Estimated by a model fitted to DFT

Compound & Functional & Remark & W_sep [J/m^2] \\
\hline
SrPd5 (10-10)/LiF (100) interface & surrogate r2SCAN+rVV10 & this method failed a lab check: work of separation & 0.5 \\
W5Si3 (110)/CoAl (110) interface & surrogate r2SCAN+rVV10 & - & 4.15 \\
Fd-3m Si(110) on Cc Cu2GeSe3(010) & surrogate r2SCAN+rVV10 & - & 2.14 \\
P63/mmc WB2(0001) on Fddd Sc2Se3(001) & surrogate r2SCAN+rVV10 & this method failed a lab check: work of separation & 1.77 \\
Im-3m Nb(111) on P-421m BaSe3(100) & surrogate r2SCAN+rVV10 & this method failed a lab check: work of separation & 3.79 \\
YRh2 (100)/BiCuS2 (100) interface & surrogate r2SCAN+rVV10 & this method failed a lab check: work of separation & 2.33 \\
CuAu (101)/W2C (111) (ζ-Fe2N type) & surrogate r2SCAN+rVV10 & this method has passed no lab check, and failed one on pairs that react & 2.97 \\
NbSb2 (20-1)/c-BN (110) interface & surrogate r2SCAN+rVV10 & this method failed a lab check: work of separation & 0.43 \\
Pt2Si (100)/Cu6Sn5 (001) interface & surrogate r2SCAN+rVV10 & - & 2.43 \\
P6/mmm YCu5(11-21) on I4/mmm Dy2O2Te(101) & surrogate r2SCAN+rVV10 & this method failed a lab check: work of separation & 1.58 \\
Pm-3m CuAu3(111) on Pm-3m NbRh3(111) & surrogate r2SCAN+rVV10 & - & 3.67 \\
NiSi (001)/Rb2Se3 (110) interface & surrogate r2SCAN+rVV10 & this method failed a lab check: work of separation & 0.7 \\
Pmmn RuB2(100) on P6/mmm MgB2(10-10) & surrogate r2SCAN+rVV10 & - & 3.72 \\
Ni3P (101)/CaTi2O4 (010) interface & surrogate r2SCAN+rVV10 & - & 2.28 \\
1T'-MoTe2 (001)/PtTe2 (0001) interface & surrogate r2SCAN+rVV10 & - & 0.32 \\
Fm-3m SnTe(111) on R-3m YOF(0001) & surrogate r2SCAN+rVV10 & - & 0.21 \\